# Values estimated by a neural network for real and hypothetical materials

[ML-r²SCAN] BaV₂Si₂ in I4/mmm, No. 139, V/Si site exchange, charge: 0: energy to exchange two nearby atoms = 2.65 eV
[ML-r2SCAN+rVV10] manganese metagermanate in R3c, No. 161: hole mass = 4.1 m_e
[ML-r2SCAN+rVV10] amorphous Ti₂₄.₂Ca₇.₃La₅.₁O₆₃.₄ (remark: a learned potential made the glass): density = 4.18 g/cm³
[ML-RPBE] Y₂InGe (010) surface in P2₁/m, No. 11: adsorption energy of CO by RPBE = -1.06 eV
[ML-r2SCAN+rVV10 with HSE06 band edges] Pb (001) deposited on zircon-structured HfSiO₄ (101): electron barrier = 3.62 eV
[ML-r2SCAN with HSE06 band edges] CaGe(BO₃)₂ in R3̄c, No. 167, H interstitial defect (Hᵢ) (remark: further charges may be stable): transition level above valence band (+1/0) = 4.43 eV
[ML-r2SCAN+rVV10] ML MoSi₂N₄ contacted by NiAl (110): unrelaxed work of separation = 0.33 J/m²
[ML-r2SCAN with HSE06 band edges] Be₇HgPo₆Te₂ in C2, No. 5, Te antisite on the Be site (Te_{Be}), in the growth environment that most promotes this defect (remark: further charges may be stable): formation energy with Fermi level in mid gap = 2.40 eV
[ML-r2SCAN+rVV10] Pnma NdScO₃ (101)/Fm3̄m Li₂O (111) junction (remark: this method failed a lab check): work of separation = 1.39 J/m²
[ML-r2SCAN+rVV10 with HSE06 band edges] film of Fm3̄m Xe (100) on F4̄3m LuNiSb (100): valence offset (film less substrate) = -5.47 eV
[ML-r2SCAN+U] MgPdF₆ in P3₁, No. 144, temp. 300 K: isotopically pure lattice thermal conductivity = 6.6 W/(m K)
[ML-r2SCAN+rVV10] ML PtTe₂ contacted by Td-MoTe₂: unrelaxed work of separation = 0.28 J/m²
[ML-r²SCAN] SrNiGe₃ (001) surface in I4mm, No. 107: work function = 3.55 eV
[ML-r2SCAN+U on a learned potential's paths] Ag₂NiScH₇ in Imm2, No. 44, Ag vacancy diffusion, ion charge: 1, path: the easiest: migration barrier = 0.49 eV
[ML-r2SCAN+rVV10] elemental antimony in R3̄m, No. 166, dilute limit of Cu doping: heat of solution from its element = 1.14 eV
[ML-r2SCAN with HSE06 band edges] CaPuV₂O₈ in I4̄m2, No. 119, Ho on the Ca site (Ho_{Ca}), in the growth environment that most promotes this defect (remark: further charges may be stable): formation energy with Fermi level in mid gap = -0.76 eV
[ML-DD-RSH-CAM] calcium carbonate in R3̄c, No. 167, Li on the Ca site (Li_{Ca}) (remark: further charges may be stable): transition level above valence band (0/-1) = 2.60 eV
[ML-r2SCAN+rVV10] Zn (0001) deposited on ζ-Fe2N-structured V₂C (110) (remark: this method failed a lab check): work of separation = 3.11 J/m²
[ML-r²SCAN] Sr4ZnO5 in P-3m1: hole mass = 3.12 m_e
[an ML model of a dielectric-dependent hybrid + spin-orbit coupling] junction between NaSbO₃ and KTa₀.₅Sb₀.₅O₃, strained to LaScO₃ (001) (remark: this method failed a lab check): hole barrier from the first layer into the second = -0.05 eV
[ML-r²SCAN] Ag2MgGeTe4 in I-42m, (001) surface: ionization potential = 5.11 eV
[ML-r²SCAN] CaBaPt₄Sn₂ in P6̄m2, No. 187: plasma frequency = 5.38 eV
[an ML model of the study of adsorption in HSE06+D4 (starting from r2SCAN's structures)] Sr₄HfTi₂Te₁₀ (001) surface in P2₁, No. 4: adsorption energy of CO by HSE06+D4 = -0.67 eV
[ML-r²SCAN] Y₂ZrZn₃Ge₄Rh₅ in C2, No. 5: plasma frequency = 3.01 eV